Within ML-DD-RSH-CAM, interstitial Be in Cd4BeTe5 in Imm2 (remark: further charges may be stable) is found to have a transition level above valence band (+1/0) of 1.77 eV.
O-site Cl (Cl_O) in In2O5Sn in Cmcm, No. 63 was studied in ML-HSE06 (remark: further charges may be stable), where its transition level above valence band (+1/0) equals 2.89 eV.
Within ML-r2SCAN with HSE06 band edges, interstitial C in MgAl2Si2C3 in Pbca (remark: further charges may be stable) is found to have a transition level above valence band (+1/0) of 0.53 eV.
N-site O (O_N) in CrN4Sr4 in Pnma, No. 62 was studied in ML-r2SCAN with HSE06 band edges (remark: further charges may be stable), where its transition level above valence band (+1/0) equals 1.29 eV.
Within ML-DD-RSH-CAM, O-site La (La_O) in CrMoO6 in Amm2, No. 38 (remark: further charges may be stable) is found to have a transition level above valence band (+1/0) of 2.75 eV.
Cd-site In (In_Cd) in AgAlCd2O4 in I-42m, No. 121 was studied in ML-r2SCAN with HSE06 band edges (remark: further charges may be stable), where its transition level above valence band (+1/0) equals 1.33 eV.
Eu on Ca's site in Ca(SCN)2 in C2/c was studied in ML-HSE06 (remark: further charges may be stable), where its transition level above valence band (+1/0) equals 1.05 eV.
Within ML-DD-RSH-CAM, S vacancy in YSF in P21/m (remark: further charges may be stable) is found to have a transition level above valence band (+1/0) of 3.61 eV.
Sn on In's site in InAl7N8 in Cm was studied in ML-HSE06 (remark: further charges may be stable), where its transition level above valence band (+1/0) equals 4.24 eV.
Within ML-r2SCAN with HSE06 band edges, Sb at a substitutional site (Sb_Ge) in Ge (germanium) in Fd-3m, No. 227 (remark: further charges may be stable) is found to have a transition level above valence band (+1/0) of 0.90 eV.
Cr on Ga's site in GaAlP2 in R3m was studied in ML-r2SCAN with HSE06 band edges (remark: further charges may be stable), where its transition level above valence band (+1/0) equals 0.60 eV.
Within ML-r2SCAN with HSE06 band edges, C on O's site in Sr7Zr(AlO3)6 in R-3 (remark: further charges may be stable) is found to have a transition level above valence band (+1/0) of 2.83 eV.
Bi-site Te (Te_Bi) in BiF5 (bismuth pentafluoride) in I4/m, No. 87 was studied in ML-HSE06 (remark: further charges may be stable), where its transition level above valence band (+1/0) equals 2.84 eV.
O-site F (F_O) in CuInO2 (copper indium oxide) in P63/mmc, No. 194 was studied in ML-HSE06 (remark: further charges may be stable), where its transition level above valence band (+1/0) equals 1.58 eV.
Within ML-r2SCAN with HSE06 band edges, Ta-site W (W_Ta) in CaLa2O9Ta2 in Cmc21, No. 36 (remark: further charges may be stable) is found to have a transition level above valence band (+1/0) of 3.83 eV.
Interstitial Li (Li_i) in CaS (calcium sulfide) in Fm-3m, No. 225 was studied in ML-HSE06 (remark: further charges may be stable), where its transition level above valence band (+1/0) equals 3.39 eV.
Within ML-r2SCAN+rVV10 with HSE06 band edges, Zn-site Ga (Ga_Zn) in CdTe2Zn in R3m, No. 160 (remark: further charges may be stable) is found to have a transition level above valence band (+1/0) of 1.57 eV.
Within ML-HSE06, As-site Se (Se_As) in As2CaGa2 in R-3m, No. 166 (remark: further charges may be stable) is found to have a transition level above valence band (+1/0) of 0.38 eV.
Within ML-HSE06, F on O's site in La3YO6 in R-3 (remark: further charges may be stable) is found to have a transition level above valence band (+1/0) of 5.05 eV.
Within ML-r2SCAN with HSE06 band edges, N-site P (P_N) in CN4Si2 in Aea2, No. 41 (remark: further charges may be stable) is found to have a transition level above valence band (+1/0) of 1.20 eV.
Within ML-r2SCAN+rVV10 with HSE06 band edges, Tb on Sr's site in Sr2Ge2S5 in P21/c (remark: further charges may be stable; 4f levels left out) is found to have a transition level above valence band (+1/0) of 2.47 eV.
Cu on Se's site in Na3Y4CuSe2S6 in Cm was studied in ML-r2SCAN+rVV10 with HSE06 band edges (remark: further charges may be stable), where its transition level above valence band (+1/0) equals 1.65 eV.
Within ML-HSE06, Cu-site Gd (Gd_Cu) in CuMgP in Pnma, No. 62 (remark: further charges may be stable; 4f levels left out) is found to have a transition level above valence band (+1/0) of 0.48 eV.
Within ML-DD-RSH-CAM, O-site F (F_O) in MgSeO3 (magnesium selenite) in Pnma, No. 62 (remark: further charges may be stable) is found to have a transition level above valence band (+1/0) of 3.20 eV.